Output of a DFT surrogate for known or invented materials

With ML-r²SCAN+rVV10, we obtain for tetragonal ScTe2 in I4/mmm an average speed of sound of 2.29 km s⁻¹.
With ML-r²SCAN+rVV10, we obtain for triclinic Al2B2AsPSe3S6 in P-1 an average speed of sound of 2.08 km s⁻¹.
Calculations on K2PrBr5 in Pnma with ML-r²SCAN+rVV10 yield an average speed of sound of 1.88 km s⁻¹.
Calculations on trigonal Ti5Se7 in P-3m1 with ML-r²SCAN+rVV10 yield an average speed of sound of 3.24 km s⁻¹.
With ML-r2SCAN, we obtain for tetragonal MoB in I4_1/amd an average speed of sound of 5.56 km s⁻¹.
With ML-r2SCAN, we obtain for rhombohedral Ba5Mg2 in R-3m an average speed of sound of 1.57 km s⁻¹.
With ML-r2SCAN, we obtain for orthorhombic ZnNi3B2 in Imma an average speed of sound of 4.00 km s⁻¹.
Calculations on tetragonal RuPtP in I-4m2 with ML-r2SCAN yield an average speed of sound of 3.03 km s⁻¹.
With ML-r2SCAN, we obtain for orthorhombic YC in Pnma an average speed of sound of 4.10 km s⁻¹.
With ML-r²SCAN+rVV10, we obtain for orthorhombic Au2SiSe3 in Cmc2_1 an average speed of sound of 1.46 km s⁻¹.
With ML-r2SCAN, we obtain for monoclinic SrGa2P2 in P2_1/c an average speed of sound of 3.32 km s⁻¹.
With ML-r2SCAN, we obtain for trigonal NdSc3C2S2 in P3m1 an average speed of sound of 4.70 km s⁻¹.
Calculations on rhombohedral La2Ag2Al15 in R-3m with ML-r2SCAN yield an average speed of sound of 3.33 km s⁻¹.
Calculations on tetragonal La9Hf4Sb3Se9S5 in P4mm with ML-r²SCAN+rVV10 yield an average speed of sound of 2.70 km s⁻¹.
With ML-r2SCAN, we obtain for orthorhombic Nb2Mg in Pnma an average speed of sound of 2.90 km s⁻¹.
With ML-r2SCAN, we obtain for cubic MnCuAgZn in F-43m an average speed of sound of 2.05 km s⁻¹.